# Learned estimates of DFT results for known or invented materials

When Tb2MgNi6Sb7Si2 in Cmmm is calculated with ML-DFT-r2SCAN, the plasma energy in r2SCAN is 3.34 eV.

We ran ML-DFT-r2SCAN on orthorhombic Au3Pt4Ir2Zr9 in Pmmm and found that its plasma frequency is 3.80 eV.

When tetragonal Ga2Ir3Sc in P4/mmm is calculated with ML-DFT-r2SCAN, the plasma frequency is 4.58 eV.

We ran ML-r²SCAN, from the Fermi surface on tetragonal CoVHf in P4/mmm and found that its mean plasma frequency is 3.65 eV.

When orthorhombic AlCu2Bi in Pmma is calculated with ML-r²SCAN, from the Fermi surface, the mean plasma frequency is 5.32 eV.

When orthorhombic Zn2La in Imma is calculated with ML-DFT-r2SCAN, the plasma frequency is 3.52 eV.

We ran ML-DFT-r2SCAN on CsEuSiS4 in P21/m and found that its plasma frequency is 0.89 eV.

When orthorhombic Ag4GePd10 in Cmc21 is calculated with ML-DFT-r2SCAN, the plasma frequency is 3.90 eV.

We ran ML-DFT-r2SCAN on BaLa2Sn6 in Cm and found that its plasma frequency is 2.04 eV.

When hexagonal AuCd6Ge2 in P-62m is calculated with ML-DFT-r2SCAN, the plasma frequency is 5.27 eV.

When orthorhombic FeNiSr2N2 in Pmm2 is calculated with ML-DFT-r2SCAN, the plasma frequency is 2.06 eV.

We ran ML-DFT-r2SCAN on V3C in Pnnm and found that its plasma frequency is 3.08 eV.

We ran ML-DFT-r2SCAN on CaSb2Ga6 in P4/mmm and found that its plasma frequency is 5.83 eV.

We ran ML-DFT-r2SCAN on orthorhombic Ru2MgGe in Cmcm and found that its plasma frequency is 4.32 eV.

We ran ML-r²SCAN+rVV10 on Y4AsN2Se in P2/m and found that its plasma frequency is 3.48 eV.

We ran ML-DFT-r2SCAN on HfZr8AlZn8Ga7Cu7 in Cmm2 and found that its plasma frequency is 2.67 eV.

We ran ML-DFT-r2SCAN on trigonal RhPd14Ag14Zn3 in P3 and found that its plasma frequency is 4.49 eV.

When trigonal Y7Mg14Ni5Ge7Pt7 in P3m1 is calculated with ML-DFT-r2SCAN, the plasma frequency is 2.92 eV.

When orthorhombic Sn5Al2Mg3Ce5 in Pnma is calculated with ML-DFT-r2SCAN, the plasma frequency is 1.37 eV.

We ran ML-DFT-r2SCAN on monoclinic Zn2Sr3Ge4 in C2/m and found that its plasma frequency is 2.29 eV.

When CeRh2Sn in P63/mmc is calculated with ML-DFT-r2SCAN, the plasma frequency is 2.73 eV.

We ran ML-DFT-r2SCAN on monoclinic ordered RhSn0.5Ge0.5 in P21/c and found that its plasma frequency is 3.74 eV.

When tetragonal PuCa3Te4 in P4/mmm is calculated with ML-r²SCAN+rVV10, the plasma frequency is 0.94 eV.

We ran ML-DFT-r2SCAN on tetragonal Sn5Sb6 in P4/nmm and found that its plasma frequency is 6.70 eV.